{"compound": "a-Ge45Sb12Se14Te29", "method": "ML-r²SCAN with HSE06's shift", "remark": "a learned potential made the glass; this method failed a lab check", "predicted optical band gap (Tauc) [eV]": 0.4}